BiSc₂Se₆Tl₃ (space group C2/m); ML-r2SCAN+rVV10; shear modulus 25.7 GPa
C₁₃H₁₃F₃O₂ (space group P1̄); ML-r2SCAN+rVV10; shear modulus 5.3 GPa
As₄Cu₃NaO₁₂ (space group Im3̄); ML-r2SCAN meta-GGA; shear modulus 98 GPa
Cs₂F₃₂HgPb₇Rb₁₄ (space group Cc); ML-r2SCAN meta-GGA; shear modulus 11.1 GPa
SiTm₂Zn₅ (space group Cmcm); ML-r2SCAN meta-GGA; shear modulus 62 GPa
α-Sn₅Ti₆; ML-r2SCAN meta-GGA; shear modulus 63 GPa
InMo₆Ni₆P₃ (space group Pc); ML-r2SCAN meta-GGA; shear modulus 99 GPa
CdN₄OP₂Zn (space group Cmc2₁); ML-r2SCAN meta-GGA; shear modulus 75 GPa
AsMn₉PtRh₁₃Si₄ (space group Pmn2₁); ML-r2SCAN meta-GGA; shear modulus 80 GPa
NbPd₈Sn₃Yb (space group I4); ML-r2SCAN meta-GGA; shear modulus 37.8 GPa
CuPdZn₄ (space group C2/m); ML-r2SCAN meta-GGA; shear modulus 36.0 GPa
Ba2Pt5Si4 (space group C2/m); ML-r2SCAN meta-GGA; shear modulus 33.6 GPa
LiMg₈O₁₅ScSi₂V₃ (space group Cm); ML-r2SCAN+U; shear modulus 102 GPa
Cu₂LiPd₂ (space group Amm2); ML-r2SCAN meta-GGA; shear modulus 44.3 GPa
Pt₂Si₃V (space group Pmc2₁); ML-r2SCAN meta-GGA; shear modulus 93 GPa
At₆BaIr₄KO₅Pt (space group Pm); ML-DFT (PBEsol); shear modulus 17.2 GPa
Ag₂HgSe₃SiTe (space group P1); ML-r2SCAN+rVV10; shear modulus 12.9 GPa
Fe₂Se₄Sr (space group I422); ML-r2SCAN+rVV10; shear modulus 17.1 GPa
As₉Cr₆Sb₅Y₇Zr (space group Pmma); ML-r2SCAN+rVV10; shear modulus 54 GPa
Ga₃Rh₆Sr₂Y₄ (space group P1); ML-r2SCAN meta-GGA; shear modulus 29.0 GPa
SSnTe (space group Pnma); ML-r2SCAN meta-GGA; shear modulus 11.3 GPa
Ge₂SmTh (space group I4₁/amd); ML-r2SCAN meta-GGA; shear modulus 45.1 GPa
CoGa₄RuSc₃ (space group P6̄); ML-r2SCAN meta-GGA; shear modulus 54 GPa
Al₄C₃₃Ge₉La₁₇ (space group F4̄3m); ML-r2SCAN meta-GGA; shear modulus 71 GPa